# A fitted model's guesses for known or invented materials (not simulated directly)

We ran ML-r2SCAN meta-GGA on tetragonal CuSmAs2 [P4/nmm] and found that its width of the energy range where the principal components of Re ε differ in sign is 0.915 eV. When hexagonal Ti4GeC2Se [P-6m2] is calculated with ML-r2SCAN meta-GGA, the width of the energy range where the principal components of Re ε differ in sign is 0.000 eV. We ran ML-r2SCAN meta-GGA on NiRh4Ge2 [R-3m] and found that its width of the energy range where the principal components of Re ε differ in sign is 0.000 eV. When tetragonal Pt2Ni14GaZn8Ti7 [I4/mmm] is calculated with ML-r2SCAN meta-GGA, the width of the energy range where the principal components of Re ε differ in sign is 0.000 eV. When orthorhombic ordered Ta2.25Nb0.75TiGa2 [Ibam] is calculated with ML-r2SCAN meta-GGA, the width of the energy range where the principal components of Re ε differ in sign is 0.000 eV. We ran ML-r2SCAN meta-GGA on rhombohedral CuPd4LaSb2 [R-3m] and found that its width of the energy range where the principal components of Re ε differ in sign is 0.001 eV. We ran ML-r2SCAN meta-GGA on tetragonal Ir5ScMg2B2 [P4/mbm] and found that its width of the energy range where the principal components of Re ε differ in sign is 0.000 eV. When rhombohedral Zn3AuZr2 [R-3m] is calculated with ML-r2SCAN meta-GGA, the width of the energy range where the principal components of Re ε differ in sign is 0.000 eV. We ran ML-r2SCAN meta-GGA on Ag14AuZn [Amm2] and found that its width of the energy range where the principal components of Re ε differ in sign is 0.000 eV. When rhombohedral GaNi4P10 [R3m] is calculated with ML-r2SCAN meta-GGA, the width of the energy range where the principal components of Re ε differ in sign is 0.000 eV. When monoclinic Ga3ZnY3 [C2/m] is calculated with ML-r2SCAN meta-GGA, the width of the energy range where the principal components of Re ε differ in sign is 0.000 eV. We ran ML-r2SCAN meta-GGA on tetragonal ZnRu2Ag [I4/mmm] and found that its width of the energy range where the principal components of Re ε differ in sign is 0.001 eV.